ML estimates for possibly hypothetical materials.

[an ML model of the study of a defect (r2SCAN, against HSE06's band edges)] Sc₂O₃ (scandia) [C2/m, monoclinic], potassium interstitial (Kᵢ) (remark: further charges may be stable): defect formation energy E_f (EF at midgap, most favorable chemical potentials) = 5.79 eV
[ML-r2SCAN+D4] SnF2 [P212121], (101) surface: surface energy γ = 0.22 J/m^2
[ML-r2SCAN+rVV10 with HSE06 band edges] monolayer BiOCl on Cd(10-10) (remark: this method failed a lab check): barrier height ΦBn = -0.29 eV
[ML-DFT (r2SCAN)] CuBe₂Hf₂Na₃Te₈ [I-4, tetragonal], T = 300 K: monoisotopic lattice thermal conductivity = 0.50 W/m·K